tetragonal TiCo2Sb2 [I4/mmm] by ML-DFT (r2SCAN) → plasma frequency 3.2 eV
hexagonal Hf2GeC [P6_3/mmc] by ML-DFT (r2SCAN) → plasma frequency 5.2 eV